Estimates, from a fitted model

# ML-estimated Young modulus [GPa]; ML-estimated volume per atom V₀ [Å³]; ML-estimated coefficient of thermal conductivity [W/mK]; ML-estimated bulk modulus B [GPa]
Gd3MnBi5: 53 28.0 6.0 59
Gd0.96La0.04Te3: 57 30.1 18.5 43.7
HZnN: 80 11.40 10.7 56
Ho₂CdIn₂O₇: 157 13.68 3.91 164
Ta₅C₃: 394 12.94 51 286
YRh₁.₈Ir₁.₂C₀.₄₄₄ (space group Pm3̄m, no. 221): 229 15.32 17.6 211
W₀.₄Mo₀.₆O₂: 267 11.01 13.4 237
PbI₄O₁₂: 44.0 15.64 1.07 34.5
Pr₆Mg₃CoNiGe₇: 113 21.9 1.97 78
Ni₃P₃SeS₉: 53 19.27 3.47 31.7
SnB₂: 218 12.39 60 126
Mo₀.₉V₀.₁: 319 15.30 111 255
Ta₀.₄₅Fe₀.₅₅: 277 13.93 6.9 240
Fe₃.₆₅As₀.₃₅N₀.₈₆: 166 10.96 6.3 155
Ti0.93W0.07C: 473 10.50 33.3 251
NbSi₀.₀₃₈₆C₀.₉₂₅₄: 454 11.24 43.2 285
Be₂PdC₂: 228 9.00 33.3 163
Ce₃BeCo: 49.9 23.6 1.35 42.6
Mg₀.₇In₀.₃B₂: 264 9.95 77 142
Nd₂SrGa₂O₇: 203 12.60 2.95 154
V₃Si₄: 311 13.10 11.6 170
BaSiS₃: 39.1 25.8 1.03 30.5
Ni₃Bi₄: 69 21.2 13.9 68
Mo₀.₀₂₉₄Cr₀.₉₅₀₆Nb₀.₉₈V₀.₀₄C₂: 418 9.93 17.0 288
Nb₀.₆₈Cr₂.₃₂: 246 13.39 30.7 224
Er2Lu2O21Sc2Si6: 191 12.34 4.51 166
Hf₀.₅₅Nb₀.₄₅B₂: 559 9.38 96 265
Mn₅Co₃: 204 12.18 13.1 127
Zr₀.₄₄V₀.₅₆Si: 274 15.11 15.8 152
Mn₂RuO₂: 158 11.71 7.3 152
CaO₁₂Ti₄Zn₃: 247 10.43 2.44 198
SnPt₂C: 155 15.23 20.3 181